Approximate values: calculated results with some random noise added.

The approximate HSE06 number for the E_b (positive means attraction) for neutral pair from neutral constituents of the Zr_Hf-Cu_i associate in monoclinic hafnia (P2_1/c, #14) is 0.15 eV.
In this work, the E_b (positive means attraction) for neutral pair from neutral constituents for Ge on Si's site next to interstitial H in diamond cubic Si (Fd-3m) at the approximate HSE06 level is 0.31 eV.
What does approximate HSE06 give for the E_b (positive means attraction) for neutral pair from neutral constituents of the Cl_S-O_S associate in 2H-tungsten disulphide? -0.1 eV.
In the case of Hf on Al's site next to N on O's site in α-Al2O3 (R-3c), the E_b (positive means attraction) for neutral pair from neutral constituents from approximate HSE06 is about 4.7 eV.
System: Be on Al's site next to Si on Al's site in zinc-blende AlAs (F-43m); functional: approximate HSE06; E_b (positive means attraction) for neutral pair from neutral constituents: about 2.7 eV.
In this work, the E_b (positive means attraction) for neutral pair from neutral constituents for the Y_La-Y_La associate in A-lanthana at the approximate HSE06 level is 0.3 eV.
Using approximate HSE06, we find that the E_b (positive means attraction) for neutral pair from neutral constituents for C on Ga's site next to Fe on Ga's site in wurtzite GaN (P63mc) is 1.3 eV.
The entry for the Cl_C-F_i associate in 4H-silicon carbide records the approximate HSE06 E_b (positive means attraction) for neutral pair from neutral constituents as about 3.20 eV.
The entry for the P_Si-H_i associate in sinoite (disilicon dinitride oxide) records the approximate HSE06 E_b (positive means attraction) for neutral pair from neutral constituents as 3.65 eV.
For the C_N-Ga_i associate in gallium(III) nitride, the E_b (positive means attraction) for neutral pair from neutral constituents at the approximate HSE06 level of theory is about 3.91 eV.
Q: What is the approximate HSE06 E_b (positive means attraction) for neutral pair from neutral constituents for the Ge_Ga-Zn_Ga associate in monoclinic gallium(III) oxide? A: about 3.50 eV.
Within approximate HSE06, the E_b (positive means attraction) for neutral pair from neutral constituents for the F_O-Na_Sr associate in tetragonal STO (I4/mcm, #140) (remark: sensitive to the host's soft mode; the perfect host can distort, which the reference lacks) comes to about 3.1 eV.
In the case of the C_O-Ta_Hf associate in HZO (Pc, #7, an ordered alloy), the E_b (positive means attraction) for neutral pair from neutral constituents from approximate HSE06 is 2.6 eV.
Q: What is the approximate HSE06 E_b (positive means attraction) for neutral pair from neutral constituents for the Al_Ga-Ge_Ga associate in gallium(III) nitride? A: 0.1 eV.
Result for the F_C-Va_C associate in 4H-silicon carbide, approximate HSE06 level, E_b (positive means attraction) for neutral pair from neutral constituents: 2.36 eV.
Approximate HSE06 puts the E_b (positive means attraction) for neutral pair from neutral constituents for the N_O-Va_O associate in anatase (titania) (remark: N_O–v_O(+1) is lower with its parts further apart; a level of N_O–v_O may be missing) at about 1.8 eV.
